Estimated by a model fitted to DFT

| crystal | theory | separation work [J/m^2] |
|---|---|---|
| rhombohedral B13C2(0001) on a cubic Pt(111) substrate | estimated r2SCAN+rVV10 | 5.02 |
| tetragonal Ta2Si(112) on a cubic YZn(110) substrate | estimated r2SCAN+rVV10 | 3.24 |
| orthorhombic BaPd(010) on a cubic NbN(100) substrate | estimated r2SCAN+rVV10 | 0.92 |
| P42/mnm CoF2(110) on P42/nmc HgI2(001) | estimated r2SCAN+rVV10 | 0.24 |